Output of a DFT surrogate for real and hypothetical materials

[ML-r2SCAN+SOC] BaMgS2 [Cmcm]: r2SCAN+SOC band gap = 2.67 eV